Machine-learning estimates, not calculations

film of LaZn(100) on Y₅Ge₃(101̄0) / surrogate r2SCAN+rVV10 / interfacial work of separation 2.17 J m-2
film of PdGe(101) on SiO₂(110) (I4̄2d) / surrogate r2SCAN+rVV10 (remark: this method failed a lab check: work of separation) / interfacial work of separation 1.24 J m-2
orthorhombic perovskite-type CaTiO₃(100) covered by CuZn(110) / surrogate r2SCAN+rVV10 (remark: this method failed a lab check: a work of adhesion's change between two substrates) / interfacial work of separation 0.91 J m-2
Al3Sc(111) on ReO3(110) (rhenium trioxide structure) / surrogate r2SCAN+rVV10 (remark: this method has passed no lab check, and failed one on pairs that react) / interfacial work of separation 2.01 J m-2
film of TaGe₂(0001) on YCu₅(0001) / surrogate r2SCAN+rVV10 / interfacial work of separation 3.67 J m-2
N-terminated antiperovskite-type Ti₃AlN(111) covered by Tl(0001) / surrogate r2SCAN+rVV10 (remark: this method has passed no lab check, and failed one on pairs that react) / interfacial work of separation 1.24 J m-2
film of MgGeN₂(010) on monoclinic HfZrO₄(102̄) [ferroelectric hafnia (210)] / surrogate r2SCAN+rVV10 / interfacial work of separation 1.6 J m-2
film of NiSb(101̄0) on Zr₃GeO₈(001) / surrogate r2SCAN+rVV10 (remark: this method failed a lab check: work of separation) / interfacial work of separation 0.42 J m-2
film of YRh₂(111) on Gd₂BiO₂(001) / surrogate r2SCAN+rVV10 / interfacial work of separation 2.81 J m-2
film of SrSn(001) on Cu(110) / surrogate r2SCAN+rVV10 / interfacial work of separation 1.76 J m-2
film of TiH₂(112) on Ta₂Se(001) / surrogate r2SCAN+rVV10 / interfacial work of separation 1 J m-2
film of Cs₂HgO₂(001) on CuScS₂(112̄0) / surrogate r2SCAN+rVV10 / interfacial work of separation 0.72 J m-2
film of Cr₅B₃(112) on BaF₂(111) / surrogate r2SCAN+rVV10 (remark: this method failed a lab check: work of separation) / interfacial work of separation 1.01 J m-2
Pnma Nb2C(100) on Pm-3m HfIr3(100) / surrogate r2SCAN+rVV10 / interfacial work of separation 4.71 J m-2
scheelite-type CaMoO₄(001) covered by Mg(0001) / surrogate r2SCAN+rVV10 (remark: this method failed a lab check: a work of adhesion's change between two substrates) / interfacial work of separation 0.75 J m-2
film of Na₂Se(111) on TlBiS₂(0001) / surrogate r2SCAN+rVV10 / interfacial work of separation 0.3 J m-2
Cmcm SrSn(001) on P212121 BeO2H2(001) / surrogate r2SCAN+rVV10 (remark: this method failed a lab check: work of separation) / interfacial work of separation 0.48 J m-2
film of NbGe₂(101̄1) on Cr(110) / surrogate r2SCAN+rVV10 / interfacial work of separation 3.4 J m-2
wolframite-type ZnWO₄(010) covered by Pd(001) / surrogate r2SCAN+rVV10 (remark: this method failed a lab check: a work of adhesion's change between two substrates) / interfacial work of separation 0.96 J m-2
film of BaNbO₃(110) on PtSn₂(111) / surrogate r2SCAN+rVV10 / interfacial work of separation 0.9 J m-2
film of Ca₄P₂O(101) on BaF₂(111) / surrogate r2SCAN+rVV10 / interfacial work of separation 0.85 J m-2
film of NbTe₄(111) on Pt(111) / surrogate r2SCAN+rVV10 / interfacial work of separation 2.1 J m-2
film of PdSi(011) on RbLuSe₂(0001) / surrogate r2SCAN+rVV10 (remark: this method failed a lab check: work of separation) / interfacial work of separation 0.42 J m-2
Pnma CaZrO3(100) on Immm Na2PtO2(010) / surrogate r2SCAN+rVV10 / interfacial work of separation 1.13 J m-2
film of Ni₃S₂(213̄1) on BaSnO₃(110) / surrogate r2SCAN+rVV10 (remark: this method failed a lab check: work of separation) / interfacial work of separation 0.91 J m-2
film of Ta₄AlC₃(0001) on AlN(0001)A / surrogate r2SCAN+rVV10 (remark: this method failed a lab check: work of separation) / interfacial work of separation 4.21 J m-2
film of SrNiF₆(112̄0) on CaCl₂(100) / surrogate r2SCAN+rVV10 / interfacial work of separation 0.52 J m-2
film of AuSn(101̄0) on Ni₂Si(100) / surrogate r2SCAN+rVV10 / interfacial work of separation 2.26 J m-2
film of BaAg₂(011) on TmAu(100) / surrogate r2SCAN+rVV10 / interfacial work of separation 1.67 J m-2
Pn-3m Cu2O(111) on P-3m1 CaMg2N2(0001) / surrogate r2SCAN+rVV10 / interfacial work of separation 1.58 J m-2
film of Ba₃SnO(110) on Cu(111) / surrogate r2SCAN+rVV10 / interfacial work of separation 1.18 J m-2
film of tetragonal BaTiO₃(110) on LaSeF(0001) / surrogate r2SCAN+rVV10 / interfacial work of separation 1.07 J m-2